Estimates, from a fitted model

Each compound, then its ML-estimated elastic constant C11 [GPa]
Rb3B2H9 is 22.6
C6 Mn1 O21 Se1 Y4 is 153
HfHg5 is 95
In1 Pd4 is 216
Fe0.9Ni0.1 is 197
Tm$_{0.9}$Ho$_{0.1}$ is 82
SrCl0.97I0.03F is 91
YMnTe3 is 73
Cs12 Ga3 Sb7 is 23.1
Zn$_{0.79}$Mg$_{0.21}$Ga$_{2}$O$_{4}$ is 265
Cr2 H3 Na1 O8 is 59
Er1 Ti1 is 105
Lu2Hf2O7 is 331
B2 N1 is 481
As1 Co1 Cr1 is 216
Pt2 Zr1 is 269
BN0.9S0.1 is 369
In1 S4 Sb1 is 48.0
Zn$_{0.69}$Cu$_{0.31}$ is 159
C1 Cl2 F6 Sr2 is 56
TmFe2Si2 is 221
Al1 Dy1 Si1 is 178
Br1 Mn1 Ta1 (#229) is 121
SrMg$_{0.4}$Nb$_{0.6}$O$_{3}$ is 259